Formula & Symmetry & System & Functional & Energy to exchange two nearby atoms [eV] \\
\hline
tetragonal ZrTaC2 & I41/amd, #141 & single Ta ↔ C site swap, charge: 0 & ML-DFT (r2SCAN) & 11.13 \\